Task: estimate the ML-r2SCAN+rVV10 result for monoclinic C12H12N2S2 [P21].
Answer: predicted bandgap 3.11 eV

Q: What does ML-r2SCAN with hybrid band edges give for amorphous ScLaO3/germanium (remark: a learned potential made the glass; this method failed a lab check)?
A: The CBO (insulator relative to the semiconductor) is 2.80 eV.

Q: What does ML-DFT-r2SCAN give for tetragonal SnTa2 [P4/nmm] (remark: without LO-TO splitting)?
A: The ω_max(Γ) is 212 cm-1.

Task: estimate the ML-r2SCAN+rVV10 result for (La2O3)0.558(SrO)0.333(Ta2O5)0.108 glass (remark: a learned potential made the glass).
Answer: formation energy -3.53 eV per atom

Task: estimate the ML-HSE06 with spin–orbit coupling result for the GaAs1−xSbx (x = 0.75)/In0.625Ga0.375As0.8125P0.1875 interface on a (001) In0.625Al0.375As substrate (remark: this method failed a lab check).
Answer: band offset CBM(second layer) − CBM(first layer) -0.57 eV

Task: estimate the ML-DFT (LDA) result for the (010) orthorhombic Ir5NbZr6 surface [Cmmm].
Answer: work function Φ 4.32 eV

Q: What does ML-r2SCAN with HSE06 band edges give for a gadolinium hexaboride/indium arsenide (100) Schottky contact (remark: this method failed a lab check; 4f levels left out)?
A: The φBn is -0.57 eV.

Task: estimate the ML-r2SCAN+rVV10 result for triclinic Cs3K4O10Se2Ta [P-1].
Answer: predicted bandgap 4.13 eV

Q: What does ML-DFT-r2SCAN give for the (10-17) rhombohedral AsFe4V3 surface [R-3m]?
A: The work function Φ is 4.16 eV.

Q: What does ML-DFT-r2SCAN give for orthorhombic AsMgPSn [Pna21]?
A: The isotopically pure average lattice thermal conductivity at 300 K (r2SCAN, BTE) is 14.6 W/(m K).

Q: What does ML-r2SCAN+rVV10 with HSE06 band edges give for a cubic titanium carbide (100) contact on tetragonal copper indium telluride (110), fit 2 (remark: this method failed a lab check)?
A: The φBn is 0.49 eV.

Q: What does ML-r2SCAN+rVV10 give for monoclinic Ge2La5Sb2 [Cm]?
A: The compression modulus is 56 GPa.

Task: estimate the ML-r2SCAN+rVV10 with HSE06 band edges result for the orthorhombic palladium diselenide (001)/cubic platinum diphosphide (100) heterojunction.
Answer: band offset VBM(film) − VBM(substrate) 0.57 eV

Q: What does ML-r2SCAN+rVV10 with HSE06 band edges give for the platinum(110)/monolayer platinum ditelluride contact (remark: this method failed a lab check)?
A: The φBn is 1.02 eV.

Q: What does ML-DFT-HSE06 give for BaMg2(SbO4)2 [R-3]?
A: The high-frequency dielectric constant ε∞ is 3.10.

Q: What does ML-r2SCAN+rVV10 give for the (110) tetragonal BeNa2Te2 surface [I-42d]?
A: The VBM depth below vacuum is 4.70 eV.